Neural-network predictions for known or invented materials (not simulated directly).

ML-r²SCAN+rVV10 gives Co(0001) on YB6(111) (calcium hexaboride structure) an interfacial distance of 1.6 Å. ML-r²SCAN+rVV10 predicts that Ni(111)/LaScO₃(001) has an interfacial distance of 1.7 Å. ML-r²SCAN+rVV10 predicts that Ir(001) on ZnTiO3(0001) (ilmenite structure) has an interfacial distance of 1.9 Å. ML-r²SCAN+rVV10 predicts that TiAl(101) on K-ended KMgF3(001) (cubic perovskite structure) has an interfacial distance of 2.5 Å. ML-r²SCAN+rVV10 gives Ni(001)/B-terminated TaB₂(0001) an interfacial distance of 1.7 Å. ML-r²SCAN+rVV10 gives Cu(001)/Ti-terminated Ti₂AlN(0001) an interfacial distance of 2.1 Å. ML-r²SCAN+rVV10 predicts that Pb(001)/SrMoO₄(112) has an interfacial distance of 2.0 Å. ML-r²SCAN+rVV10 predicts that Zn(0001) on PtCoO2(11−20) (delafossite structure) has an interfacial distance of 2.0 Å. ML-r²SCAN+rVV10 gives In(101)/LiAlO₂(100) an interfacial distance of 2.9 Å. ML-r²SCAN+rVV10 gives Ca(111)/La₂O₃(0001) an interfacial distance of 2.1 Å. ML-r²SCAN+rVV10 predicts that Sr(001)/AlF₃(011̄2) has an interfacial distance of 1.2 Å. ML-r²SCAN+rVV10 gives W(110) on Mo-ended SrMoO3(001) (cubic perovskite structure) an interfacial distance of 1.9 Å. ML-r²SCAN+rVV10 predicts that Pd(111) on MoO3(100) (molybdite structure) has an interfacial distance of 2.0 Å. ML-r²SCAN+rVV10 predicts that Co(0001)/Ti₂N(110) has an interfacial distance of 1.6 Å. ML-r²SCAN+rVV10 gives K(110) on Al2SiO5(001) (andalusite structure) an interfacial distance of 1.6 Å. ML-r²SCAN+rVV10 predicts that Co(0001)/SrMoO₃(110) has an interfacial distance of 1.4 Å. ML-r²SCAN+rVV10 gives Mo(110)/RuB₂(210) an interfacial distance of 1.4 Å. ML-r²SCAN+rVV10 predicts that Tl(0001) on La2O3(0001) (A-type sesquioxide structure) has an interfacial distance of 2.8 Å. ML-r²SCAN+rVV10 predicts that Au(001)/Ti-terminated Ti₂AlC(0001) has an interfacial distance of 2.1 Å. ML-r²SCAN+rVV10 predicts that Pt(111) on YOF(0001) (rhombohedral oxyfluoride structure) has an interfacial distance of 2.6 Å. ML-r²SCAN+rVV10 gives Au(111)/ThO₂(111) an interfacial distance of 2.5 Å. ML-r²SCAN+rVV10 predicts that Os(0001)/HfSiO₄(101) has an interfacial distance of 2.3 Å. ML-r²SCAN+rVV10 gives Al₃Sc(111)/Sr-terminated SrHfO₃(101) an interfacial distance of 2.5 Å. ML-r²SCAN+rVV10 gives Y(0001)/Co-terminated CoSi(111) an interfacial distance of 1.6 Å.